README: all listed values are machine-learned estimates of what the stated method would give and should not be cited as calculations or measurements. Some random noise has been added.

The ML-predicted r2SCAN+rVV10 prediction for the relaxed interfacial work of separation of an overlayer of Pb(111) on Si-ended RuSi(111) (caesium chloride structure) with Cl at a dose of 6.8e14 cm^-2 at the buried interface (remark: this method has passed no lab check, and failed one on pairs that react) is 0.5 J/m².
Within the ML-predicted r2SCAN approximation, the separation energy per unit area (after relaxation, impurity kept on the side that minimizes the energy) for the In(101)/Mn5Si3-type Ti5Si3(10-10) junction incorporating F at a dose of 4.4e14 cm^-2 (remark: not checked against measurements) takes the value 0.78 J/m².
Checked the ML-predicted r2SCAN relaxed work of separation (cost per unit area of detaching the film, with the impurity on the more favourable face) for an overlayer of Pt(111) on rutile-type TiO2(110) with 9.1e14 Mn atoms per square centimetre at the buried interface (remark: not checked against measurements) and got about 1.9 J/m2.
The ML-predicted r2SCAN prediction for the relaxed interfacial work of separation of Pt(001)/LiNbO3(11-20) (lithium niobate structure) with Cl at a dose of 6.1e14 cm^-2 between film and substrate (remark: not checked against measurements) is 0.1 J/m².
[ML-predicted r2SCAN] The relaxed separation work (lower of the values for leaving the impurity on the film or on the substrate) for a film of Ni(111) on ZrO2(001) (tetragonal zirconia structure) with 0.40 ML of Cl at the interface (remark: not checked against measurements) is about 0.1 J/m².
Modelling the V(110)/HfC(110) (rock salt structure) stack with S at 5.5 atoms per nm² between the layers (remark: not checked against measurements) with ML-predicted r2SCAN, one finds that the separation energy per unit area (after relaxation, impurity kept on the side that minimizes the energy) is 3.37 J/m².
The ML-predicted r2SCAN work of adhesion (energy per area to part the interface into relaxed surfaces, leaving the impurity where the energy is lower) for a layer of Ru(0001) on a substrate of C54-type TiSi2(010) with C at a dose of 1.4e15 cm^-2 sandwiched between them (remark: not checked against measurements) is 2.6 J/m².
In ML-predicted r2SCAN, the work of separation associated with Hf-ended orthorhombic perovskite-type SrHfO3(010) coated with La(111), with a sheet density of 3.0e14 F atoms per cm² at the boundary (remark: not checked against measurements) is 1.2 J/m2.
Using ML-predicted r2SCAN+rVV10, we find that the work of separation after relaxation for the Bi(0001)/TaN(10-10) (tungsten carbide structure) interface with a sheet density of 8.9e14 Cl atoms per cm² (remark: this method has passed no lab check, and failed one on pairs that react) is about 0.5 J/m².
The relaxed work of separation (impurity left on the energetically preferred surface) obtained with ML-predicted r2SCAN+rVV10 for the RuAl(110)/VC(001) (rock salt structure) stack with B at 2.6 atoms per nm² between the layers (remark: this method has passed no lab check, and failed one on pairs that react) is 3.28 J/m2.
ML-predicted r2SCAN+rVV10 relaxed work of adhesion for Sn(100) on rock salt-type TaC(001) with Ti at a dose of 1.3e15 cm^-2 between them (remark: this method has passed no lab check, and failed one on pairs that react): 3.6 J/m².
In the case of the Pd(001)/ZrO2(110) (polar orthorhombic hafnia structure) junction incorporating F at 3/4 monolayer coverage (remark: this method failed a lab check: a work of adhesion's change between two substrates), the work of separation (relaxed separated slabs minus the joined interface, per unit area, with the impurity on its preferred side) from ML-predicted r2SCAN+rVV10 is about 1.9 J/m2.
Using ML-predicted r2SCAN, we find that the interfacial work of separation for Co(0001) on LiF(001) (rock salt structure) with 11.1 Zr atoms per square nanometre where the two meet (remark: not checked against measurements) is 0.5 J/m2.
If ML-predicted r2SCAN+rVV10 is used for LiF(110) (rock salt structure) covered first with a sheet density of 3.0e14 O atoms per cm² and then with Ir(001) (remark: this method failed a lab check: a work of adhesion's change between two substrates), the resulting work of separation after relaxation is 0.8 J/m2.
For the Ir(111)/VN(001) (rock salt structure) junction incorporating C at a coverage of 0.29 ML (remark: not checked against measurements), we find the ML-predicted r2SCAN relaxed interfacial work of separation to be 1.43 J/m².
